Calculated results with some random noise added

With approximate r²SCAN, we obtain for V(Ti)-mediated Si(Ti) diffusion in rutile titanium(IV) oxide (P42/mnm) (net charge -4) a barrier to long-range migration in three dimensions of 0.98 eV.